Hf$_{0.76}$Zr$_{0.14}$Y$_{0.1}$O$_{0.915}$N$_{0.69}$ glass | ML-r2SCAN+rVV10 (remark: a learned potential made the glass) | Young's modulus 155 GPa
43Ga$_2$O$_3$·30In$_2$O$_3$·27La$_2$O$_3$ glass | ML-r2SCAN+rVV10 (remark: a learned potential made the glass) | Young's modulus 95 GPa
non-crystalline Ni$_{89}$P$_{11}$ | ML-r²SCAN (remark: a learned potential made the glass; the modulus is about 15% above a fully relaxed glass's) | Young's modulus 122 GPa
Si$_{84}$C$_{16}$ glass (2.317 g/cc) | ML-r2SCAN+rVV10 (remark: a learned potential made the glass) | Young's modulus 129 GPa
67.5SiO$_2$·18.3Al$_2$O$_3$·14.2CaO glass | ML-r2SCAN+rVV10 (remark: a learned potential made the glass) | Young's modulus 78 GPa
Hf$_{0.56}$Ge$_{0.17}$Sc$_{0.16}$Ta$_{0.11}$O$_{1.613}$N$_{0.241}$ glass | ML-r2SCAN+rVV10 (remark: a learned potential made the glass) | Young's modulus 134 GPa
amorphous In62Zn23Mg9Ga6 oxide | ML-r2SCAN+rVV10 (remark: a learned potential made the glass) | Young's modulus 108 GPa
59.1Al$_2$O$_3$·11.8B$_2$O$_3$·10.9Ta$_2$O$_5$·18.2CaO glass | ML-r2SCAN+rVV10 (remark: a learned potential made the glass) | Young's modulus 117 GPa